Machine-learning estimates, not calculations

Dy(0001) [P6_3/mmc] covered by HoTl(111) [Pm-3m] was studied in surrogate r2SCAN+rVV10, where its interfacial work of separation equals 2.1 J/m2.
Within surrogate r2SCAN+rVV10, LiTl(111) [Pm-3m] covered by HoRh(110) [Pm-3m] is found to have an interfacial work of separation of 1.8 J/m2.
CaSnO3(001) [Pnma] covered by Ta2B(101) [I4/mcm] was studied in surrogate r2SCAN+rVV10 (remark: this method failed a lab check: work of separation), where its interfacial work of separation equals 3.7 J/m2.
CuAu3(100) [Pm-3m] covered by NbIr3(100) [Pm-3m] was studied in surrogate r2SCAN+rVV10, where its interfacial work of separation equals 5.1 J/m2.
SrTiN2(001) [P4/nmm] covered by Cu2CdGeTe4(001) [I-42m] was studied in surrogate r2SCAN+rVV10, where its interfacial work of separation equals 0.6 J/m2.
Within surrogate r2SCAN+rVV10, Ti(10-11) [P6_3/mmc] covered by Nb2Se(001) [C2/m] is found to have an interfacial work of separation of 2.6 J/m2.
Nb3B2(100) [P4/mbm] covered by Ag3Sn(001) [Pmmn] was studied in surrogate r2SCAN+rVV10, where its interfacial work of separation equals 2.8 J/m2.
ThSe(100) [Fm-3m] covered by Cr2AlC(10-10) [P6_3/mmc] was studied in surrogate r2SCAN+rVV10, where its interfacial work of separation equals 1.5 J/m2.
Within surrogate r2SCAN+rVV10, RuTe2(100) [Pa-3] covered by Pd(100) [Fm-3m] (remark: this method failed a lab check: work of separation) is found to have an interfacial work of separation of 2.4 J/m2.
RuGa2(001) [Fddd] covered by GaAs(111)A [F-43m] was studied in surrogate r2SCAN+rVV10, where its interfacial work of separation equals 1.6 J/m2.
Within surrogate r2SCAN+rVV10, PdSi(101) [Pnma] covered by ScSi(111) [Cmcm] is found to have an interfacial work of separation of 2.3 J/m2.
Within surrogate r2SCAN+rVV10, PdHg(101) [P4/mmm] covered by Sc3InN(100) [Pm-3m] is found to have an interfacial work of separation of 2.5 J/m2.
Within surrogate r2SCAN+rVV10, CdAs2O6(10-12) [P-31m] covered by CaO(100) [Fm-3m] is found to have an interfacial work of separation of 1.1 J/m2.
ZnGa2S4(100) [I-4] covered by In(001) [I4/mmm] was studied in surrogate r2SCAN+rVV10 (remark: this method failed a lab check: work of separation), where its interfacial work of separation equals 0.6 J/m2.
Within surrogate r2SCAN+rVV10, KMnF3(100) [Pm-3m] covered by Y2C3(100) [I-43d] (remark: this method failed a lab check: work of separation) is found to have an interfacial work of separation of 2.1 J/m2.
Within surrogate r2SCAN+rVV10, Ag2BaSnS4(100) [I222] covered by Co2FeAl(111) [Fm-3m] (remark: this method failed a lab check: work of separation) is found to have an interfacial work of separation of 2.4 J/m2.
Tl(0001) on a rutile-structured GeO2(101) substrate was studied in surrogate r2SCAN+rVV10 (remark: this method failed a lab check: a work of adhesion's change between two substrates), where its interfacial work of separation equals 0.8 J/m2.
Within surrogate r2SCAN+rVV10, BaMg2As2(10-11) [P-3m1] covered by Y5Ge3(10-10) [P6_3/mcm] (remark: this method failed a lab check: work of separation) is found to have an interfacial work of separation of 1.4 J/m2.
Al2O3(100) [C2/m] covered by ZnCr2O4(100) [Fd-3m] was studied in surrogate r2SCAN+rVV10, where its interfacial work of separation equals 1.2 J/m2.
Within surrogate r2SCAN+rVV10, Ba3Nb2O8(01-12) [R-3m] covered by YPt3(100) [Pm-3m] (remark: this method failed a lab check: work of separation) is found to have an interfacial work of separation of 1.1 J/m2.
Within surrogate r2SCAN+rVV10, BeSiN2(010) [Pna2_1] covered by MgAu(110) [Pm-3m] (remark: this method failed a lab check: work of separation) is found to have an interfacial work of separation of 1.6 J/m2.
Within surrogate r2SCAN+rVV10, ZnS(110) [F-43m] covered by LaCrO3(100) [Pnma] is found to have an interfacial work of separation of 1.4 J/m2.
NaRhO2(10-14) [R-3m] covered by Ge2Sb2Te5(0001) [P-3m1] was studied in surrogate r2SCAN+rVV10, where its interfacial work of separation equals 0.7 J/m2.
Within surrogate r2SCAN+rVV10, ScPt3(111) [Pm-3m] covered by ScSb(100) [Fm-3m] is found to have an interfacial work of separation of 2.4 J/m2.
K2PtCl4(001) [P4/mmm] covered by Ta2Se3(10-1) [P2_1/m] was studied in surrogate r2SCAN+rVV10 (remark: this method failed a lab check: work of separation), where its interfacial work of separation equals 0.2 J/m2.
SrCaSi(001) [Pnma] covered by NbAs(001) [I4_1md] was studied in surrogate r2SCAN+rVV10 (remark: this method failed a lab check: work of separation), where its interfacial work of separation equals 2.1 J/m2.
Sb(0001) on a Nb2O5(110) substrate was studied in surrogate r2SCAN+rVV10 (remark: this method failed a lab check: a work of adhesion's change between two substrates), where its interfacial work of separation equals 0.4 J/m2.
CoSi2(111) [Fm-3m] covered by HfTe2(0001) [P-3m1] was studied in surrogate r2SCAN+rVV10, where its interfacial work of separation equals 0.5 J/m2.
Within surrogate r2SCAN+rVV10, Hf3Ge2(110) [P4/mbm] covered by Cu6Sn5(100) [C2/c] is found to have an interfacial work of separation of 3 J/m2.
P-6m2 WC(10-10) on Pnma LaFeO3(100) was studied in surrogate r2SCAN+rVV10 (remark: this method failed a lab check: work of separation), where its interfacial work of separation equals 1.3 J/m2.
Sr3GeO(010) [Pnma] covered by TiSi(210) [Pnma] was studied in surrogate r2SCAN+rVV10 (remark: this method failed a lab check: work of separation), where its interfacial work of separation equals 1.4 J/m2.
Within surrogate r2SCAN+rVV10, AgI(110) [F-43m] covered by PtSe2(0001) [P-3m1] (remark: this method failed a lab check: work of separation) is found to have an interfacial work of separation of 0.2 J/m2.